Estimates for ideal, clean interfaces

[ML-r2SCAN+rVV10] film of tetragonal Ir3Si(101) on tetragonal MnIr(110): work of separation = 4.99 J/m²
[ML-r2SCAN+rVV10] film of cubic TiW(100) [bcc (100)] on rhombohedral bismuth telluride (0001) (remark: this method failed a lab check: work of separation): work of separation = 2.26 J/m²
[ML-r2SCAN+rVV10] Y(0001) on Si-ended Mo5Si3(110) (W5Si3 structure) (remark: this method has passed no lab check, and failed one on pairs that react): work of separation = 3.12 J/m²
[ML-r2SCAN+rVV10] film of NaCl-type neodymium monotelluride (100) on cubic xenon(111) (remark: this method failed a lab check: work of separation): work of separation = 0.13 J/m²
[ML-r2SCAN+rVV10] film of D8m pentavanadium trisilicide (110) on orthorhombic Ag2BaSnS4(001) (remark: this method failed a lab check: work of separation): work of separation = 2.71 J/m²
[ML-r2SCAN+rVV10] film of hexagonal Pt2Ge(10-11) on fcc platinum(111): work of separation = 3.25 J/m²
[ML-r2SCAN+rVV10] film of cubic Sc3InN(100) on cubic titanium nitride (100): work of separation = 1.55 J/m²
[ML-r2SCAN+rVV10] film of cubic ZrMo2(111) on orthorhombic disilicon dinitride oxide (100) (remark: this method failed a lab check: work of separation): work of separation = 3.89 J/m²
[ML-r2SCAN+rVV10] Pm-3m KNiF3(100) on Amm2 BaTiO3(100): work of separation = 2 J/m²
[ML-r2SCAN+rVV10] film of cubic cobalt aluminide (111) on tetragonal indium bismuthide (001): work of separation = 2.75 J/m²
[ML-r2SCAN+rVV10] P-43m Cu3NbSe4(100) on I-42m Cu2CdGeSe4(001): work of separation = 0.82 J/m²
[ML-r2SCAN+rVV10] film of hexagonal cobalt(10-11) on orthorhombic Ag3Sn(001): work of separation = 2.65 J/m²
[ML-r2SCAN+rVV10] film of hexagonal niobium disilicide (10-10) on ε-GaSe(0001) (remark: this method failed a lab check: work of separation): work of separation = 0.74 J/m²
[ML-r2SCAN+rVV10] C2/m CuAl(001) on Fm-3m YP(100): work of separation = 1.76 J/m²
[ML-r2SCAN+rVV10] film of orthorhombic Ir2Si(010) on tetragonal strontium molybdate (001) (remark: this method failed a lab check: work of separation): work of separation = 0.69 J/m²
[ML-r2SCAN+rVV10] film of cubic neodymium monoselenide (100) on cubic NbRuSb(110) (remark: this method failed a lab check: work of separation): work of separation = 1.89 J/m²
[ML-r2SCAN+rVV10] film of monoclinic cobalt monogermanide (001) on rhombohedral Ge4As2Te7(0001) (remark: this method failed a lab check: work of separation): work of separation = 1.52 J/m²
[ML-r2SCAN+rVV10] film of monoclinic Ta2Te3(20-1) on FeB-type zirconium monogermanide (001): work of separation = 0.8 J/m²
[ML-r2SCAN+rVV10] film of trigonal IrGe4(0001) on orthorhombic cobalt digermanide (110): work of separation = 2.67 J/m²
[ML-r2SCAN+rVV10] film of hexagonal AuSn(0001) on CsCl-type LiTl(111): work of separation = 2.08 J/m²
[ML-r2SCAN+rVV10] film of fluorite-type PtIn2(110) on ε-GaSe(0001) (remark: this method failed a lab check: work of separation): work of separation = 0.39 J/m²
[ML-r2SCAN+rVV10] film of ilmenite-type calcium stannate (01-12) on monoclinic strontium pyroborate (100): work of separation = 0.93 J/m²
[ML-r2SCAN+rVV10] P6322 Ni3N(0001) on P6/mmm VB2(10-11): work of separation = 4.21 J/m²
[ML-r2SCAN+rVV10] Im-3m Fe(100) on F-43m ZnSe(100) (remark: this method failed a lab check: work of separation): work of separation = 1.56 J/m²
[ML-r2SCAN+rVV10] film of tetragonal CoPt(001) on D8m pentavanadium trisilicide (100): work of separation = 5.08 J/m²
[ML-r2SCAN+rVV10] Fm-3m AcH2(111) on Fm-3m Ir(111): work of separation = 3.39 J/m²
[ML-r2SCAN+rVV10] film of bcc sodium(100) on tetragonal zinc tin phosphide (110) (remark: this method failed a lab check: work of separation): work of separation = 1.29 J/m²
[ML-r2SCAN+rVV10] Fd-3m Bi2Ru2O7(100) on Cmcm TiSi2(010): work of separation = 2.91 J/m²
[ML-r2SCAN+rVV10] film of hexagonal Ti2InN(0001) on orthorhombic thallium iodide (001) (remark: this method failed a lab check: work of separation): work of separation = 1.44 J/m²
[ML-r2SCAN+rVV10] film of tetragonal FeNi(001) on monoclinic niobium pentoxide (001) (remark: this method failed a lab check: work of separation): work of separation = 2.08 J/m²
[ML-r2SCAN+rVV10] film of cubic lanthanum tristannide (111) on hexagonal Pm(0001): work of separation = 2.14 J/m²
[ML-r2SCAN+rVV10] film of L10 platinum manganese (110) on cubic TiW(111) [bcc (111)]: work of separation = 4.25 J/m²